Machine-learning estimates, not calculations

Compound & Space group & System & Functional & Result \\
\hline
orthorhombic YF3 & - & diffusing Sb interstitials carrying total charge -1 & estimated r2SCAN & long-range migration barrier 0.62 eV \\
SiC & - & +3 state of Lu on Si moving with a neighbouring V_Si, 4H & estimated r2SCAN & hopping barrier for long-range diffusion 4.81 eV \\
SnO2 & - & interstitial Zr atoms with charge +2, rutile & surrogate r2SCAN & migration barrier 1.45 eV \\
fluorite CaF2 & - & Cl_F-V_F pair [+1] & surrogate HSE06 & migration barrier 1.49 eV \\
cubic BN & - & Au_int, q = -1 & ML-estimated r2SCAN & hopping barrier for long-range diffusion 2.14 eV \\
diamond & - & Cd on C moving with a neighbouring V_C in the 0 charge state & ML-predicted r2SCAN & rate-limiting migration barrier 9.71 eV \\
La2O3 & - & Cl_O with a neighbouring V_O carrying total charge +1, hexagonal & estimated HSE06 & migration barrier 2.75 eV \\
GeO2 & P42/mnm & +1 state of Fe on interstitial sites, rutile & ML-predicted r2SCAN & activation energy for migration 0.33 eV \\
tetragonal SrTiO3 & - & interstitial F atom in charge state -1 & ML-HSE06 & activation energy for migration 1.01 eV \\
Y2O3 & - & interstitial As in the +5 charge state, bixbyite & ML-HSE06 & kinetic barrier to long-range diffusion 2.2 eV \\
SiGe & F-43m & Mn_i^-1, ordered zinc-blende & surrogate r2SCAN & migration energy 0.78 eV \\
germanium & - & Cl(Ge) diffusing via V(Ge), q = 0 & ML-r2SCAN & migration barrier 1.57 eV \\
InGaAs2 & - & Cr in interstitial configuration with charge +3, ordered zinc-blende & ML-estimated r2SCAN & activation energy for migration 1.07 eV \\
HfSiO4 & I41/amd & Ge_i carrying total charge +2, zircon-type & surrogate HSE06 & migration barrier 0.76 eV \\
AlN & - & Ti_i(+4), wurtzite & ML-predicted HSE06 & migration barrier 1.97 eV \\
ZnO & P63mc & interstitially diffusing As with charge -1, wurtzite & ML-predicted r2SCAN & migration barrier 1.04 eV \\
zinc-blende AlAs & F$\bar{4}$3m, no. 216 & vanadium diffusing interstitially, charge state +1 & ML-estimated DFT (r2SCAN) & migration barrier 1.2 eV \\
HfO2 & - & Ag_Hf with a neighbouring V_Hf, q = -6, monoclinic & ML-r2SCAN & migration enthalpy 2.53 eV \\
LaAlO3 & R-3c & Zr migration by the interstitial mechanism, rhombohedral, charge +2 & ML-predicted r2SCAN & rate-limiting migration barrier 1.99 eV \\
zinc-blende ZnS & - & Sn_Zn-V_Zn pair in the -2 charge state & estimated r2SCAN & migration barrier 1.56 eV \\
fcc Au & - & H on the Au site paired with a Au vacancy & estimated r2SCAN & migration energy 0.5 eV \\
W & Im-3m & Se migration by the vacancy mechanism, bcc, on W's site, paired with a vacancy of W & estimated r2SCAN & migration barrier 2.18 eV \\
Y3Al5O12 & Ia-3d & interstitial Zr [+2], garnet & ML-estimated HSE06 & migration energy 1.34 eV \\
Al2O3 & R-3c & migration of interstitial W, corundum, charge +3 & ML-predicted r2SCAN & kinetic barrier to long-range diffusion 3.34 eV \\